ML estimates (not first-principles results):

We ran ML-r2SCAN on ZrTiInC2 [P1] and found that its room-temperature resistivity is 25.6 micro-ohm cm.

We ran ML-r2SCAN on Lu3Ti3VIn9O24 [P1] and found that its room-temperature resistivity is 66 micro-ohm cm.